crystal	space group	method	direct-transition absorption onset at α = 1 × 10⁴ cm⁻¹ [eV]
B2Er2Li2O10Te	P21/c	ML-r2SCAN shifted to the HSE06 gap	5.7
Cs2ZnI4	P21	ML-r2SCAN shifted to the HSE06 gap + spin-orbit coupling	4.1
Cu5O10Ta2	P-1	ML-r2SCAN shifted to the HSE06 gap	3.4
Br2CeCl2	P2/c	ML-r2SCAN+rVV10 shifted to the HSE06 gap	2.2
BaLa4S8Sr	I-42m	ML-r2SCAN+rVV10 shifted to the HSE06 gap	3.1
I2NbSeTe	C2/m	ML-r2SCAN shifted to the HSE06 gap	1.7
Br6CeCs2Li	R3c	ML-r2SCAN+U+rVV10 shifted to the HSE06 gap	5.8
C14H10N4S6Zn	P-1	ML-r2SCAN+rVV10 shifted to the HSE06 gap	3.3
CoF5Ir	R-3m	ML-r2SCAN+U shifted to the HSE06 gap	3.9
CrO4Ra	I41/a	ML-r2SCAN shifted to the HSE06 gap	4.3
Pb2VO4	C2/m	ML-r2SCAN+U shifted to the HSE06 gap	3.1
Ba3InS6Y	R-3c	ML-r2SCAN+rVV10 shifted to the HSE06 gap	3.5
Mg2O6TiZr	P21/c	ML-r2SCAN+U shifted to the HSE06 gap	4.9
CsGaH4	Pnma	ML-r2SCAN shifted to the HSE06 gap	6.3
K2CeMo3O12	C2/c	ML-r2SCAN shifted to the HSE06 gap	3.8
Ag2BaCdF2S2	P4mm	ML-r2SCAN shifted to the HSE06 gap	2.2